La2AlSe5 (space group Pmc21), (1 1 0) surface plane
functional: ML-RPBE
adsorption energy of H by RPBE: 0.14 eV

CaCu4Ga8 (space group I4/mmm)
functional: ML-r2SCAN meta-GGA
plasma frequency: 5.49 eV